Surrogate-model predictions for known or invented materials

ML-DFT (r2SCAN) run on PtCuNb (I4mm) finished: interband ε2 (0.75 eV) = 41.3
ML-DFT (r2SCAN) run on Sc4Ni2CoAu (R-3m) finished: interband ε2 (0.75 eV) = 36.9
ML-DFT (r2SCAN) run on PrFe₂Pb₂ (I4/mmm) finished: interband ε2 (0.75 eV) = 35.9
ML-DFT (r2SCAN) run on GaTa₅W₂ (I4/mmm) finished: interband ε2 (0.75 eV) = 56
ML-DFT (r2SCAN) run on MgIr₂Ge (Cmcm) finished: interband ε2 (0.75 eV) = 32.5
ML-DFT (r2SCAN) run on Sc₂MoSi₂ (C2/m) finished: interband ε2 (0.75 eV) = 35.8
ML-DFT (r2SCAN) run on Y₂Mg₂ZnCoCu₂ (P2/m) finished: interband ε2 (0.75 eV) = 56
ML-DFT (r2SCAN) run on Fe₅CoSi₂ (Cccm) finished: interband ε2 (0.75 eV) = 31.6
ML-r²SCAN+rVV10 run on Sr3Al2Bi4As2 (R-3m) finished: interband ε2 (0.75 eV) = 2.70
ML-DFT (r2SCAN) run on ErW6S8 (R-3) finished: interband ε2 (0.75 eV) = 2.44
ML-DFT (r2SCAN) run on VRu2Ir (C2221) finished: interband ε2 (0.75 eV) = 75
ML-DFT (r2SCAN) run on Y2ScAl6 (P6/mmm) finished: interband ε2 (0.75 eV) = 21.7
ML-DFT (r2SCAN) run on O₆Pd₂Al (C2/m) finished: interband ε2 (0.75 eV) = 4.79
ML-r²SCAN+rVV10 run on Ni₂PdTe₆ (P-31m) finished: interband ε2 (0.75 eV) = 57
ML-DFT (r2SCAN) run on LaNd₂Al (I-4m2) finished: interband ε2 (0.75 eV) = 51.0
ML-DFT (r2SCAN) run on Ta4Ni11H13 (P-6) finished: interband ε2 (0.75 eV) = 45.0
ML-DFT (r2SCAN) run on TaAgY (Imm2) finished: interband ε2 (0.75 eV) = 41.3
ML-DFT (r2SCAN) run on LaAl₂RuHg₄ (R-3m) finished: interband ε2 (0.75 eV) = 36.0
ML-DFT (r2SCAN) run on TiAl₃Cr₄Ru₃Au₂ (P-4m2) finished: interband ε2 (0.75 eV) = 30.4
ML-DFT (r2SCAN) run on KSrNi3Ag4 (Fmmm) finished: interband ε2 (0.75 eV) = 30.9
ML-DFT (r2SCAN) run on TiAg₉O₂F₈ (I4/mcm) finished: interband ε2 (0.75 eV) = 0.84
ML-DFT (r2SCAN) run on Ti₃Ga₂ (P4/mbm) finished: interband ε2 (0.75 eV) = 38.3
ML-DFT (r2SCAN) run on CaY₄La₅ (P4/mmm) finished: interband ε2 (0.75 eV) = 46.8
ML-DFT (r2SCAN) run on MnO₃ (I4/mmm) finished: interband ε2 (0.75 eV) = 7.9